Properties predicted by machine learning for known or invented materials (not simulated directly):

ML-DFT (r2SCAN) run on CdAu₂O₄ (Pnma) finished: static relative permittivity = 11.6
ML-DFT (r2SCAN) run on BiOS (Cmce) finished: rigidity modulus = 35.4 GPa
ML-DFT (r2SCAN) run on Hf2Zn15FeCu4Pd10 (R3m) finished: incompressibility = 144 GPa
ML-DFT (r2SCAN) run on MgCuNi₂ (Fm3̄m), (100) face finished: E_surf = 1.94 J m⁻²
ML-DFT (r2SCAN) run on c-BN (110)/YAu interface finished: γ_int = 2.66 J m⁻²
ML-r2SCAN with HSE06 band edges run on SiGe (110)/CuAl₂ interface (remark: this method failed a lab check) finished: n-type Schottky barrier height = 0.77 eV
ML-r2SCAN, quasi-harmonic to first order run on arsenopyrite FeAsS finished: α_V/3 at 300 K (r2SCAN) = 7.5 10⁻⁶/K
ML-r2SCAN+rVV10 run on Li7O2I3 (I4/mmm) finished: enthalpy of formation = -1.69 eV atom⁻¹
ML-DFT (r2SCAN) run on Hg₄As₆O₁₁ (C2/c) finished: average linear thermal expansion coefficient at 300 K = 15.1 10⁻⁶/K
ML-DFT (r2SCAN) run on SbBi₂O₄Br (P4/mmm) finished: rigidity modulus = 34.3 GPa
ML-r2SCAN with HSE06's shift run on a-Ge₀.₂₈Sb₀.₃₆S₀.₃₆ (remark: a learned potential made the glass; this method failed a lab check) finished: estimated Tauc bandgap E_g = 0.50 eV
ML-DFT (r2SCAN) run on Bi₈Pd₇NbBa₈ (F4̄3m), (210) face finished: work function Φ = 2.96 eV